Surrogate-model predictions

Calculations on the lutetium (101̄1)/silver subfluoride (011̄1) interface with ML-estimated r2SCAN+rVV10 yield an interfacial work of separation of 4.4 J m⁻². With ML-estimated r2SCAN+rVV10, we obtain for the thallium bromide (110)/terbium oxytelluride (103) interface an interfacial work of separation of 0.7 J m⁻². With ML-estimated r2SCAN+rVV10, we obtain for the Ti₃AlC (100)/calcium hydride (001) interface (remark: this method failed a lab check: work of separation) an interfacial work of separation of 1.3 J m⁻². With ML-estimated r2SCAN+rVV10, we obtain for the V₂GaC (0001)/YAg (111) interface an interfacial work of separation of 3.1 J m⁻². Calculations on the silver (100)/terbium monotelluride (100) interface with ML-estimated r2SCAN+rVV10 yield an interfacial work of separation of 1.2 J m⁻². Calculations on the barium antimonate (101̄2)/aluminum fluoride (011̄2) interface with ML-estimated r2SCAN+rVV10 yield an interfacial work of separation of 1.1 J m⁻². Calculations on Cmc21 WP2(021) on I-42d CuGaS2(101) with ML-estimated r2SCAN+rVV10 (remark: this method failed a lab check: work of separation) yield an interfacial work of separation of 0.9 J m⁻². Calculations on the trinickel phosphide (101)/dicalcium germanide (100) interface with ML-estimated r2SCAN+rVV10 (remark: this method failed a lab check: work of separation) yield an interfacial work of separation of 2 J m⁻². With ML-estimated r2SCAN+rVV10, we obtain for the titanium (0001)/iron (100) interface an interfacial work of separation of 5.1 J m⁻². Calculations on the PrCd (110)/barium tritelluride (100) interface with ML-estimated r2SCAN+rVV10 (remark: this method failed a lab check: work of separation) yield an interfacial work of separation of 1.8 J m⁻². With ML-estimated r2SCAN+rVV10, we obtain for the Sn-terminated orthorhombic perovskite-type strontium stannate (010)/CuZn (110) interface (remark: this method failed a lab check: a work of adhesion's change between two substrates) an interfacial work of separation of 1.6 J m⁻². Calculations on the tungsten diphosphide (111)/cubic carbon (111) interface with ML-estimated r2SCAN+rVV10 (remark: this method failed a lab check: work of separation) yield an interfacial work of separation of 4.6 J m⁻². Calculations on the Ta₃Al₂C (100)/molybdenum (110) interface with ML-estimated r2SCAN+rVV10 yield an interfacial work of separation of 4.7 J m⁻². With ML-estimated r2SCAN+rVV10, we obtain for the tungsten disilicide (110)/potassium (100) interface an interfacial work of separation of 1.2 J m⁻². With ML-estimated r2SCAN+rVV10, we obtain for the aluminium diboride-type magnesium diboride (101̄1)/chromium (110) interface (remark: this method has passed no lab check, and failed one on pairs that react) an interfacial work of separation of 4 J m⁻². Calculations on the SrPd₅ (0001)/sodium (110) interface with ML-estimated r2SCAN+rVV10 yield an interfacial work of separation of 2 J m⁻². With ML-estimated r2SCAN+rVV10, we obtain for P-3m1 Sb2Te(0001) on R-3m Ba3P2O8(0001) (remark: this method failed a lab check: work of separation) an interfacial work of separation of 0.2 J m⁻². Calculations on the copper (111)/Ti₂Se (100) interface with ML-estimated r2SCAN+rVV10 yield an interfacial work of separation of 2.7 J m⁻². Calculations on the mercuric fluoride (100)/potassium zinc fluoride (100) interface with ML-estimated r2SCAN+rVV10 yield an interfacial work of separation of 1 J m⁻². With ML-estimated r2SCAN+rVV10, we obtain for P-421c Pd4Se(110) on P4/nmm ZrSiS(001) an interfacial work of separation of 1.7 J m⁻². With ML-estimated r2SCAN+rVV10, we obtain for the dizirconium silicide (001)/sodium (110) interface an interfacial work of separation of 1.2 J m⁻². Calculations on the zinc (0001)/α-W (100) interface with ML-estimated r2SCAN+rVV10 yield an interfacial work of separation of 3.6 J m⁻². Calculations on the scandium phosphate (110)/Rb₂HgO₂ (001) interface with ML-estimated r2SCAN+rVV10 yield an interfacial work of separation of 0.3 J m⁻². With ML-estimated r2SCAN+rVV10, we obtain for the Y₄C₅ (010)/nickel carbide (101̄4) interface an interfacial work of separation of 3.6 J m⁻². With ML-estimated r2SCAN+rVV10, we obtain for Pm-3n V3Si(100) on Ibam Ba2ZnAs2(010) (remark: this method failed a lab check: work of separation) an interfacial work of separation of 1.7 J m⁻². Calculations on P-1 Te3SeO8(001) on P42/nmc HfO2(101) with ML-estimated r2SCAN+rVV10 yield an interfacial work of separation of 0.7 J m⁻². With ML-estimated r2SCAN+rVV10, we obtain for the MnP-type palladium monosilicide (011)/cobalt aluminide (110) interface (remark: this method has passed no lab check, and failed one on pairs that react) an interfacial work of separation of 3 J m⁻². With ML-estimated r2SCAN+rVV10, we obtain for the ilmenite-type magnesium titanate (101̄4)/cerium (111) interface (remark: this method failed a lab check: a work of adhesion's change between two substrates) an interfacial work of separation of 1.7 J m⁻². Calculations on Pnma IrGe(101) on P4/nmm LaOF(101) with ML-estimated r2SCAN+rVV10 (remark: this method failed a lab check: work of separation) yield an interfacial work of separation of 1 J m⁻². Calculations on the yttrium dihydride (110)/chromium (110) interface with ML-estimated r2SCAN+rVV10 yield an interfacial work of separation of 1.9 J m⁻². Calculations on the lithium (100)/dicalcium silicide (001) interface with ML-estimated r2SCAN+rVV10 (remark: this method failed a lab check: work of separation) yield an interfacial work of separation of 1 J m⁻². With ML-estimated r2SCAN+rVV10, we obtain for the lanthanum bismuthide (100)/rhenium (0001) interface an interfacial work of separation of 2.3 J m⁻².